# Estimates from a network trained on simulations for materials that may not exist (not first-principles results)

When Tc2VSb(210) in Fm-3m is calculated with ML-DFT (PBEsol), the surface energy is 2.43 J/m2.